Estimated by a model fitted to DFT

crystal & theory & remark & work of separation per unit area [J/m2] \\
\hline
KF (100) with an Au$_{2}$O$_{3}$ (100) overlayer & estimated r2SCAN+rVV10 & - & 0.5 \\
Fm-3m ErSb(100) on P-3m1 ZrS2(0001) & estimated r2SCAN+rVV10 & this method failed a lab check: work of separation & 0.6 \\